- Y12Lu12Fe6Bi5W2 (P2/m): ML-DFT (r2SCAN) ΔE_f -0.29 eV/atom
- NiCuRh4Al2 (I4/m): ML-DFT (r2SCAN) ΔE_f -0.56 eV/atom
- AcCu2Ni2 (P4mm): ML-r²SCAN+rVV10 ΔE_f -0.09 eV/atom
- RuZn3As3 (P2_1): ML-r²SCAN+rVV10 ΔE_f -0.15 eV/atom